Read every value below as a machine-learned estimate of what the stated method would give, not as a calculation or measurement. Some random noise has been added.

Going by estimated r2SCAN, the segregation energy per dopant atom for B on a host lattice site sitting between the Pb film and the Si(001) surface (remark: an idealized interface) should be 0.2 eV.
If you need the neutral-state binding energy for an extra Pd atom between lattice sites as a nearest neighbour of Ta on the Si sublattice in SiGe, estimated HSE06 gives 1.73 eV.
Density functional theory with estimated r2SCAN puts the segregation energy for a single N interstitial at the plane of contact between Ta5B6 and Si(110) (remark: an idealized interface) at about -1.7 eV.
Our estimated r2SCAN estimate of the segregation energy (best interface site versus semiconductor bulk, negative values favour pile-up) for interstitial Ni at the boundary between Si(001) and a film of Bi (remark: an idealized interface) is -0.5 eV.
Question: For a defect pair in SiGe, ordered as zinc blende (the real alloy is random) with the Cr_Ge substitutional defect next to In substituting for Ge, what is the neutral-pair binding energy (positive when the pair is more stable than its separate neutral parts) in estimated HSE06? Answer: 0.7 eV.
Evaluating the pairing energy (isolated neutral defects minus neutral pair, positive if bound) for the nearest-neighbour pair of one N atom in place of a host Ge atom and P on the Ge sublattice in SiGe, ordered as zinc blende (the real alloy is random) with estimated HSE06 gives about 1.0 eV.
Density functional theory with estimated HSE06 puts the defect binding energy (pair and separate parts all uncharged, positive means bound) for an interstitial Fe atom with Nb on a host lattice site as its nearest neighbour in germanium at 1.45 eV.
Evaluating the bulk-to-interface transfer energy (dopant energy at the best interface site minus that in the semiconductor) for an interface between WSi2 (MoSi2 type) and Si(001) containing interstitial Mo (remark: an idealized interface) with estimated r2SCAN gives about -2.7 eV.
The estimated HSE06 number for the interstitial binding energy (relative to the existing neutral cluster and a distant neutral interstitial, positive if bound) of an extra Ti atom between lattice sites attached to a vacancy whose nearest neighbours include two Te in silicon is about 1.92 eV.
